Estimates for ideal, clean interfaces

| formula | functional | remark | result |
|---|---|---|---|
| Pnma NiGe(001) on Pna21 CdP2(010) | ML-predicted r²SCAN+rVV10 | this method failed a lab check: work of separation | work per unit area to separate the interface into two free surfaces 1.62 J/m² |
| P-6m2 WC(10-10) on Pm-3n Nb3Pt(110) | ML-predicted r²SCAN+rVV10 | - | work per unit area to separate the interface into two free surfaces 5.51 J/m² |
| orthorhombic Pd₃Te₂(110) grown on antifluorite Mg₂Si(111) | ML-predicted r²SCAN+rVV10 | this method failed a lab check: work of separation | work per unit area to separate the interface into two free surfaces 1.63 J/m² |
| Fd-3m PrPt2(111) on P-6m2 MoC(10-10) | ML-predicted r²SCAN+rVV10 | - | work per unit area to separate the interface into two free surfaces 3.77 J/m² |
| fcc Rh(111) grown on trigonal SrMg₂Bi₂(101̄1) | ML-predicted r²SCAN+rVV10 | this method failed a lab check: work of separation | work per unit area to separate the interface into two free surfaces 1.94 J/m² |
| orthorhombic Ir₂Si(010) grown on cubic RuAl(100) | ML-predicted r²SCAN+rVV10 | - | work per unit area to separate the interface into two free surfaces 5.16 J/m² |
| cubic FeCo(110) grown on bcc Nb(111) | ML-predicted r²SCAN+rVV10 | - | work per unit area to separate the interface into two free surfaces 4.28 J/m² |
| hexagonal MoSe₂(0001) grown on tetragonal AlGaAs₂(001) [zincblende (100)] | ML-predicted r²SCAN+rVV10 | - | work per unit area to separate the interface into two free surfaces 0.31 J/m² |
| orthorhombic SrCaSn(100) grown on trigonal Li₂ZrF₆(101̄0) | ML-predicted r²SCAN+rVV10 | - | work per unit area to separate the interface into two free surfaces 0.52 J/m² |
| tetragonal Sr₃Ti₂O₇(001) grown on defect chalcopyrite ZnIn₂Se₄(100) | ML-predicted r²SCAN+rVV10 | - | work per unit area to separate the interface into two free surfaces 0.29 J/m² |
| Pnma HfSi(110) on P2/c GdTaO4(001) | ML-predicted r²SCAN+rVV10 | this method failed a lab check: work of separation | work per unit area to separate the interface into two free surfaces 1.23 J/m² |
| tetragonal WSi₂(101) grown on c-BN(110) | ML-predicted r²SCAN+rVV10 | this method failed a lab check: work of separation | work per unit area to separate the interface into two free surfaces 1.63 J/m² |
| Sr(111) on top of calcite-structured MgCO₃(101̄4) | ML-predicted r²SCAN+rVV10 | this method failed a lab check: a work of adhesion's change between two substrates | reversible work per unit area to separate the interface into two free surfaces 0.57 J/m² |
| tetragonal Mo₅Si₃(101) grown on orthorhombic Pt₂Ge₃(100) | ML-predicted r²SCAN+rVV10 | - | work per unit area to separate the interface into two free surfaces 3.48 J/m² |
| B2 HoRh(110) grown on hexagonal NbSi₂(0001) | ML-predicted r²SCAN+rVV10 | - | work per unit area to separate the interface into two free surfaces 3.35 J/m² |
| CuAu(101) on ZrN(001) (rock salt structure) | ML-predicted r²SCAN+rVV10 | this method has passed no lab check, and failed one on pairs that react | reversible work per unit area to separate the interface into two free surfaces 2.34 J/m² |
| cubic YB₁₂(110) grown on monoclinic Hf₂Te(001) | ML-predicted r²SCAN+rVV10 | - | work per unit area to separate the interface into two free surfaces 2.15 J/m² |
| cubic TaC(100) grown on orthorhombic Pd₃S(110) | ML-predicted r²SCAN+rVV10 | - | work per unit area to separate the interface into two free surfaces 2.23 J/m² |
| bcc Ta(111) grown on cubic InP(111)A | ML-predicted r²SCAN+rVV10 | this method failed a lab check: work of separation | work per unit area to separate the interface into two free surfaces 3.26 J/m² |
| monoclinic Ni₃Sn₄(100) grown on trigonal AgScSe₂(101̄4) | ML-predicted r²SCAN+rVV10 | this method failed a lab check: work of separation | work per unit area to separate the interface into two free surfaces 1.7 J/m² |
| anti-ThCr2Si2-type Gd₂BiO₂(001) grown on tetragonal FeGa₃(001) | ML-predicted r²SCAN+rVV10 | this method failed a lab check: work of separation | work per unit area to separate the interface into two free surfaces 1.99 J/m² |
| Au(001) on top of calcium hexaboride-structured YB₆(111) | ML-predicted r²SCAN+rVV10 | this method has passed no lab check, and failed one on pairs that react | reversible work per unit area to separate the interface into two free surfaces 1.97 J/m² |
| orthorhombic BiTi₈O₇(010) grown on hexagonal TiB₂(0001) | ML-predicted r²SCAN+rVV10 | - | work per unit area to separate the interface into two free surfaces 3.65 J/m² |
| Ir(111) on Sn-ended CaSnO3(010) (orthorhombic perovskite structure) | ML-predicted r²SCAN+rVV10 | this method failed a lab check: a work of adhesion's change between two substrates | reversible work per unit area to separate the interface into two free surfaces 2.04 J/m² |